# Approximate values from a learned model (not simulated directly)

Formula & Space group & Method & Result \\
\hline
GdNb3O9 & Cc & ML-r2SCAN & elastic constant (C11) 188 GPa \\
Sr2IrZn & P63/mmc & ML-r2SCAN+rVV10 & lowest plasma frequency 3.28 eV \\